Machine-learning estimates, not calculations

formula & system & functional & remark & result \\
\hline
monoclinic ZrO2 & 1NN complex of S occupying one O site with a single Ta atom replacing Zr & surrogate HSE06 & shallow levels aren't counted & thermodynamic 0/-1 level above the valence band 4.91 eV \\
wurtzite ZnO & Ge_Zn-Mg_Zn complex & ML-estimated HSE06 & shallow levels aren't counted & transition level above valence band (+2/+1) 2.33 eV \\
wurtzite GaN & Ga_N-O_N complex & surrogate HSE06 & shallow levels aren't counted & transition level above valence band (+5/+3) 0.31 eV \\
α-Al2O3 & lithium atom at an interstitial site beside substitutional indium on the aluminum sublattice & ML-HSE06 & shallow levels aren't counted & ε(+1/-1) referenced to the valence band edge 6.83 eV \\